Estimated by a model fitted to DFT

Formula; Symmetry; System; Functional; Remark; Result
β-SiC; -; Fe-H pair (Fe_C–Hᵢ); estimated HSE06; -; binding energy (positive if they attract) (Fe_C(+2) + H_i(+1) → Fe_C–H_i(+3)) -0.45 eV
diamond-cubic Ge; -; Be-Bi pair (Be_Ge–Bi_Ge); ML-predicted HSE06; -; binding energy (positive if they attract) (between neutral defects) 1.58 eV
ZrO₂; P4₂/nmc; interstitial Zn diffusion, tetragonal, doubly positive; surrogate r2SCAN; -; migration barrier 1.73 eV
rhombohedral LaAlO3; R-3c; C on O's site next to interstitial Cu; ML-predicted HSE06; -; binding energy (positive if they attract) (C_O(+6) + Cu_i(+2) → C_O–Cu_i(+8)) -1.54 eV
corundum (Al₂O₃); -; Al-Be pair (Al_O–Beᵢ); estimated HSE06; -; binding energy (positive if they attract) (Al_O(-1) + Be_i(0) → Al_O–Be_i(-1)) 1.2 eV
ordered Hf₀.₅Zr₀.₅O₂; Pc; Zn-O pair (Zn_Hf–Oᵢ), modeled as an ordered alloy; estimated HSE06; shallow levels aren't counted; transition level above valence band (-4/-6) 5.57 eV
diamond cubic Si; -; complex of vanadium on a lattice site and O in an interstitial position; surrogate HSE06; -; binding energy (positive if they attract) (vanadium_Si(+1) + O_i(0) → vanadium_Si–O_i(+1)) 0.57 eV
β-Si3N4; P63/m; Lu on Si's site next to Sb on Si's site; ML-predicted HSE06; -; binding energy (positive if they attract) (between neutral defects) 3.95 eV
C; Fd3̄m; V_C-mediated O_C diffusion, diamond-cubic, singly positive; ML-predicted HSE06; -; migration barrier 6.42 eV
GeO₂; P4₂/mnm; interstitial S diffusion, rutile, doubly negative; ML-predicted r2SCAN; -; migration barrier 0.62 eV
zinc-blende BN; -; Si-Cu pair (Si_B–Cuᵢ); ML-estimated HSE06; shallow levels aren't counted; transition level above valence band (+3/+2) 0.37 eV
HfO₂; Pca2₁; Li-Ti pair (Li_Hf–Ti_Hf); ML-HSE06; shallow levels aren't counted; transition level above valence band (0/-1) 1.12 eV